CdSnAs₂(110) [I4̄2d] deposited on PbI₂(0001) [P6₃mc] [4H polytype] by ML-r2SCAN+rVV10 with HSE06 band edges → valence offset (film less substrate) 1.61 eV